Task: estimate the ML-HSE06 + spin-orbit coupling result for InAs0.75P0.25/In0.4375Al0.5625Sb on In0.625Ga0.375Sb(001) (remark: this method failed a lab check).
Answer: conduction band offset ΔE<sub>c</sub> (positive if lower in InAs<sub>0.75</sub>P<sub>0.25</sub>) 1.25 eV